Source of all values: a machine-learned model estimating the named method's output, not calculations or measurements. Some random noise has been added.

The surrogate r2SCAN data give the relaxed interfacial work of separation for the Ta(110)/Ti-ended 211 MAX-type Ti2AlN(0001) interface after the addition of Mn at 13.1 atoms per nm² (remark: not checked against measurements) as 5.03 J/m2.
Result for Be at a site normally held by Si at the Si(001) face beneath a layer of Ni3Ge (remark: an idealized interface), surrogate r2SCAN level, segregation energy per atom (most stable interface position minus a position inside the semiconductor): about -2.14 eV.
The trapping energy (energy released when the neutral cluster binds one more neutral interstitial) obtained with surrogate HSE06 for the Co interstitial added to the vacancy-centred Mg3V cluster in Ge (Fd-3m) is 2.2 eV.
As for the Fe interstitial bound to the vacancy-dopant cluster Al4V in Ge, the trap binding energy (last interstitial only, all species neutral, positive if trapped) with surrogate HSE06 comes out at 2.0 eV.
System: Pt(111) on Ni2B(101) (CuAl2 structure) with 1/4 ML of C where the two meet (remark: this method has passed no lab check, and failed one on pairs that react); functional: surrogate r2SCAN+rVV10; relaxed work of separation: about 4.1 J/m2.
[surrogate r2SCAN] The interfacial segregation energy for a single Ti interstitial sitting between the Y film and the Si(111) surface (remark: an idealized interface) is about -0.4 eV.
The surrogate r2SCAN number for the best-site segregation energy of a single Zn atom replacing Si sitting between the V film and the Si(110) surface (remark: an idealized interface) is -2.2 eV.
Within surrogate r2SCAN, the segregation energy (negative when the best interface site is more stable than a site inside the semiconductor) for a single Ag interstitial at the interface between Bi and Ge(111) (remark: an idealized interface) comes to -2.3 eV.
Using surrogate HSE06, we find that the trap binding energy (last interstitial only, all species neutral, positive if trapped) for the S interstitial held at a vacant site bordered by three S in substitutional positions in germanium is about 2.06 eV.
With surrogate HSE06, the association energy (energy released on pairing, with all species neutral) for an extra Na atom between lattice sites with one Ga atom in place of a host Si atom as its nearest neighbour in SiGe is 1.3 eV.
Surrogate r2SCAN+rVV10 relaxed separation energy per unit area for a film of Au(001) on β-gallia-type Ga2O3(010) with 10.2 atoms of Cl per square nanometre at the interface (remark: this method failed a lab check: a work of adhesion's change between two substrates): 0.6 J/m².
For a system consisting of interstitial Cr at the BaGe/Si(001) interface (remark: an idealized interface), the surrogate r2SCAN segregation energy (final minus initial energy as the dopant leaves the semiconductor interior for the best interface site) is -1.9 eV.
With surrogate HSE06, the binding energy (energy released when two neutral defects form a neutral pair) for interstitial Fe and substitutional Bi on the O site side by side in rutile SnO2 is 0.1 eV.
Surrogate HSE06 predicts the interstitial trapping energy (energy before capture minus energy after, neutral charge states throughout) for the defect in Ge made by adding a single Au interstitial to a cluster of three Sb substituted next to a vacancy to be 2.85 eV.
Surrogate HSE06 binding energy (neutral pair relative to its separate neutral parts, positive if bound) for a pair of adjacent defects in ZnS (F-43m) comprising the H-on-S substitution and the Ta_i defect: 3.14 eV.
Surrogate HSE06 neutral-pair binding energy for one B atom in an interstitial position next to Mo substituting for Ge in germanium: 2.6 eV.
[surrogate HSE06] The neutral-pair binding energy (positive when the pair is more stable than its separate neutral parts) for the nearest-neighbour configuration of Ru substituting for Hf and the Si-on-O substitution in HfO2 (Pca21) is 3.8 eV.
Density functional theory with surrogate HSE06 puts the pair binding energy for the nearest-neighbour configuration of an interstitial Cr atom and the Ni_i defect in zinc-blende GaSb (remark: all defects neutral) at about 1.4 eV.
